Estimated by a model fitted to DFT

| Crystal | Symmetry | System | Functional | Result |
|---|---|---|---|---|
| OZn | - | complex of indium on the zinc site and nitrogen in an interstitial position (In_Zn–N_i) | ML-hybrid DFT (HSE06) | complex binding energy (> 0 is attractive) for Fermi energy at the valence band edge -1.07 eV |
| GaN | - | complex of arsenic on the nitrogen site and tungsten on the gallium site (As_N–W_Ga) | ML-hybrid DFT (HSE06) | complex binding energy (> 0 is attractive) for As_N⁰ + W_Ga⁺² -> (As_N–W_Ga)⁺² 0.43 eV |
| MgO | Fm-3m | Ti on Mg's site next to Y on Mg's site | surrogate hybrid DFT (HSE06) | complex binding energy (> 0 is attractive) for Ti_Mg⁰ + Y_Mg⁰ + e⁻ -> (Ti_Mg–Y_Mg)⁻¹ 0.6 eV |
| HfO2 | Pca21 | complex of lanthanum on the hafnium site and niobium on the hafnium site (La_Hf–Nb_Hf) | surrogate hybrid DFT (HSE06) | complex binding energy (> 0 is attractive) for La_Hf⁺¹ + Nb_Hf⁺¹ -> (La_Hf–Nb_Hf)⁺² 0.08 eV |
| diamond cubic Si | Fd-3m | interstitial Cr next to interstitial O | surrogate hybrid DFT (HSE06) | complex binding energy (> 0 is attractive) for Cr_i⁺¹ + O_i⁰ -> (Cr_i–O_i)⁺¹ 0.53 eV |
| baddeleyite (O2Zr) | - | complex of niobium on the zirconium site and titanium on the zirconium site (Nb_Zr–Ti_Zr) | estimated hybrid DFT (HSE06) | complex binding energy (> 0 is attractive) for Nb_Zr⁺¹ + Ti_Zr⁻¹ -> (Nb_Zr–Ti_Zr)⁰ 0.28 eV |
| InP | - | complex of hafnium on the indium site and tellurium on the phosphorus site (Hf_In–Te_P) | surrogate hybrid DFT (HSE06) | complex binding energy (> 0 is attractive) for neutral defects -0.4 eV |
| 4H-CSi | P63mc | complex of strontium on the carbon site and a native carbon interstitial (Sr_C–C_i) | surrogate hybrid DFT (HSE06) | complex binding energy (> 0 is attractive) for Fermi energy at mid-gap 2.88 eV |
| β-N4Si3 | - | complex of iron on the silicon site and titanium on the silicon site (Fe_Si–Ti_Si) | ML-predicted hybrid DFT (HSE06) | complex binding energy (> 0 is attractive) for Fe_Si⁺¹ + Ti_Si⁰ -> (Fe_Si–Ti_Si)⁺¹ 0.16 eV |
| sapphire (Al2O3) | - | complex of nitrogen on the oxygen site and phosphorus on the oxygen site (N_O–P_O) | surrogate hybrid DFT (HSE06) | complex binding energy (> 0 is attractive) for N_O⁺¹ + P_O⁺³ -> (N_O–P_O)⁺⁴ 2.77 eV |
| AsGa | - | complex of lithium on the gallium site and an arsenic vacancy defect (Li_Ga–Vac_As) | ML-predicted hybrid DFT (HSE06) | complex binding energy (> 0 is attractive) for neutral defects 2.21 eV |
| low quartz (O2Si) | - | complex of fluorine on the oxygen site and potassium in an interstitial position (F_O–K_i) | estimated hybrid DFT (HSE06) | complex binding energy (> 0 is attractive) for Fermi energy at mid-gap -0.8 eV |
| rutile O2Sn | P42/mnm | complex of barium on the tin site and lanthanum on the tin site (Ba_Sn–La_Sn) | surrogate hybrid DFT (HSE06) | complex binding energy (> 0 is attractive) for Fermi energy at mid-gap 0.33 eV |
| BN | F-43m | C on B's site next to interstitial Li | ML-estimated hybrid DFT (HSE06) | complex binding energy (> 0 is attractive) for C_B⁻¹ + Li_i⁻¹ -> (C_B–Li_i)⁻² 2.18 eV |
| ZrSiO4 | I41/amd | Ga on Si's site next to Zn on Si's site | surrogate hybrid DFT (HSE06) | complex binding energy (> 0 is attractive) for Ga_Si⁻¹ + Zn_Si⁻¹ -> (Ga_Si–Zn_Si)⁻² -0.13 eV |
| beta-Ga2O3 | - | complex of boron on the gallium site and a native oxygen interstitial (B_Ga–O_i) | ML-predicted hybrid DFT (HSE06) | complex binding energy (> 0 is attractive) for Fermi level at the host's own trapped hole's level 0.94 eV |
| cubic CaF2 | - | complex of beryllium on the calcium site and chlorine in an interstitial position (Be_Ca–Cl_i) | surrogate hybrid DFT (HSE06) | complex binding energy (> 0 is attractive) for Be_Ca⁰ + Cl_i⁻¹ -> (Be_Ca–Cl_i)⁻¹ 1.21 eV |
| N2OSi2 | Cmc21 | complex of gallium on the nitrogen site and niobium on the silicon site (Ga_N–Nb_Si) | ML-estimated hybrid DFT (HSE06) | complex binding energy (> 0 is attractive) for Fermi energy at mid-gap 1.39 eV |
| cubic AsB | - | complex of carbon in an interstitial position and lithium in an interstitial position (C_i–Li_i) | ML-hybrid DFT (HSE06) | complex binding energy (> 0 is attractive) for C_i⁰ + Li_i⁺¹ -> (C_i–Li_i)⁺¹ 0.64 eV |
| α-quartz GeO2 | P3121 | Ag on Ge's site next to Nb on Ge's site | estimated hybrid DFT (HSE06) | complex binding energy (> 0 is attractive) for Ag_Ge⁺¹ + Nb_Ge⁺¹ -> (Ag_Ge–Nb_Ge)⁺² 0.02 eV |
| ceria (CeO2) | Fm-3m | complex of beryllium on the cerium site and cobalt in an interstitial position (Be_Ce–Co_i) | surrogate hybrid DFT (HSE06) | complex binding energy (> 0 is attractive) for Be_Ce⁻² + Co_i⁺² -> (Be_Ce–Co_i)⁰ 1.99 eV |
| hexagonal La2O3 | - | complex of potassium on the lanthanum site and beryllium in an interstitial position (K_La–Be_i) | estimated hybrid DFT (HSE06) | complex binding energy (> 0 is attractive) for K_La⁰ + Be_i⁺² -> (K_La–Be_i)⁺² 0.44 eV |
| zinc-blende GaP | F-43m | Al on Ga's site next to Zn on Ga's site | surrogate hybrid DFT (HSE06) | complex binding energy (> 0 is attractive) for neutral defects 0.01 eV |
| zinc-blende GaSb | F-43m | Hf on Ga's site next to Y on Ga's site | ML-predicted hybrid DFT (HSE06) | complex binding energy (> 0 is attractive) for Hf_Ga⁺¹ + Y_Ga⁰ -> (Hf_Ga–Y_Ga)⁺¹ 0.02 eV |